Estimates for ideal, clean interfaces

Formula & Theory & Separation work [J/m2] \\
\hline
Pmc21 AlGaN2(100) [wurtzite (11-20)] on Pnma Ca2Sn(001) & surrogate r2SCAN+rVV10 & 1.49 \\